Estimates for ideal, clean interfaces

P63/mmc Hf(0001) on C2/c Pd5B2(100)
functional: surrogate r2SCAN+rVV10
interfacial work of separation: 4.33 J/m2

Fm-3m Co(111) on I4/mmm WSi2(001)
functional: surrogate r2SCAN+rVV10
interfacial work of separation: 4.09 J/m2

hexagonal Mn<sub>5</sub>Ge<sub>3</sub>(10-10) on a cubic TiPtGe(110) substrate
functional: surrogate r2SCAN+rVV10
remark: this method failed a lab check: work of separation
interfacial work of separation: 2.93 J/m2

P63/mmc Co(10-10) on Pnma Ir2Si(100)
functional: surrogate r2SCAN+rVV10
interfacial work of separation: 4.03 J/m2

I4/mcm Hf2Si(001) on C2/c Y2SiO5(10-1)
functional: surrogate r2SCAN+rVV10
remark: this method failed a lab check: work of separation
interfacial work of separation: 1.81 J/m2

hexagonal Sr(10-11) on a rhombohedral RbHoS<sub>2</sub>(10-14) substrate
functional: surrogate r2SCAN+rVV10
remark: this method failed a lab check: work of separation
interfacial work of separation: 0.94 J/m2

rhombohedral Sb(0001) on a trigonal Nd<sub>2</sub>O<sub>3</sub>(0001) substrate
functional: surrogate r2SCAN+rVV10
remark: this method failed a lab check: work of separation
interfacial work of separation: 0.34 J/m2

orthorhombic Ti<sub>9</sub>Se<sub>2</sub>(100) on a cubic Nb(110) substrate
functional: surrogate r2SCAN+rVV10
interfacial work of separation: 3.93 J/m2

tetragonal Zr<sub>5</sub>Te<sub>4</sub>(110) on an orthorhombic HfGe<sub>2</sub>(010) substrate
functional: surrogate r2SCAN+rVV10
interfacial work of separation: 1.68 J/m2

NiAl(110) on MoN(10−11) (δ-MoN structure)
functional: surrogate r2SCAN+rVV10
remark: this method has passed no lab check, and failed one on pairs that react
interfacial work of separation: 3.59 J/m2

monoclinic TaSb<sub>2</sub>(001) on a hexagonal Mg(0001) substrate
functional: surrogate r2SCAN+rVV10
interfacial work of separation: 1.78 J/m2

La(001) deposited on Pd<sub>2</sub>Si(11−21) (Fe2P structure)
functional: surrogate r2SCAN+rVV10
remark: this method has passed no lab check, and failed one on pairs that react
interfacial work of separation: 2.77 J/m2

tetragonal In(110) on a cubic InTe(100) substrate
functional: surrogate r2SCAN+rVV10
interfacial work of separation: 0.66 J/m2

cubic TaN(100) on a monoclinic Pt<sub>3</sub>Si(10-1) substrate
functional: surrogate r2SCAN+rVV10
interfacial work of separation: 2.83 J/m2

rhombohedral B<sub>6</sub>O(01-12) on an orthorhombic SrCaSn(001) substrate
functional: surrogate r2SCAN+rVV10
interfacial work of separation: 1.68 J/m2

monoclinic Bi<sub>2</sub>In<sub>4</sub>S<sub>9</sub>(001) on a cubic La<sub>2</sub>Zr<sub>2</sub>O<sub>7</sub>(110) substrate
functional: surrogate r2SCAN+rVV10
interfacial work of separation: 0.74 J/m2